Surrogate-model predictions

tetragonal TiAl(101)/orthorhombic perovskite GdGaO3(001) interface by estimated r2SCAN+rVV10 (remark: this method failed a lab check: work of separation) -> work of separation (WoS) 2.29 J/m²
hexagonal ZnO(11-20)/orthorhombic AlInN2(100) [wurtzite (11-20)] interface by estimated r2SCAN+rVV10 -> work of separation (WoS) 3.67 J/m²
B2 SmRh(111)/hexagonal TaB2(10-11) interface by estimated r2SCAN+rVV10 -> work of separation (WoS) 3.17 J/m²
I41/a BaMoO4(001) on P21/m HfSe3(001) by estimated r2SCAN+rVV10 -> work of separation (WoS) 0.27 J/m²
rhombohedral B13C2(01-12)/CrVO4-type InVO4(011) interface by estimated r2SCAN+rVV10 (remark: this method failed a lab check: work of separation) -> work of separation (WoS) 2.74 J/m²
L12 Ni3Si(110)/tetragonal Hf2Ge(211) interface by estimated r2SCAN+rVV10 -> work of separation (WoS) 4.36 J/m²
cubic ScAl3(111)/orthorhombic Ag2SeO4(001) interface by estimated r2SCAN+rVV10 (remark: this method failed a lab check: work of separation) -> work of separation (WoS) 5.14 J/m²
Fm-3m Rh(110) on Pm-3m TiRe(111) by estimated r2SCAN+rVV10 -> work of separation (WoS) 6.23 J/m²
hexagonal Ru(0001)/rhombohedral Ba2NF(0001) interface by estimated r2SCAN+rVV10 (remark: this method failed a lab check: work of separation) -> work of separation (WoS) 1.17 J/m²
monoclinic Ir4Si5(001)/cubic Ca(110) interface by estimated r2SCAN+rVV10 -> work of separation (WoS) 2.39 J/m²
tetragonal Zr2Ni(211)/rutile-type RuO2(100) interface by estimated r2SCAN+rVV10 -> work of separation (WoS) 6.26 J/m²
Cmcm YGe(001) on P42/mnm TaO2(110) by estimated r2SCAN+rVV10 -> work of separation (WoS) 1.65 J/m²
tetragonal MoO2(101)/hexagonal Dy(10-10) interface by estimated r2SCAN+rVV10 -> work of separation (WoS) 3.98 J/m²
tetragonal MnPd(101)/tetragonal Mo2B(001) interface by estimated r2SCAN+rVV10 -> work of separation (WoS) 4.04 J/m²
orthorhombic BaAg2(112)/tetragonal Sn(100) interface by estimated r2SCAN+rVV10 -> work of separation (WoS) 1.31 J/m²
hexagonal YGa2(11-20)/trigonal Sb2Te(0001) interface by estimated r2SCAN+rVV10 -> work of separation (WoS) 1.11 J/m²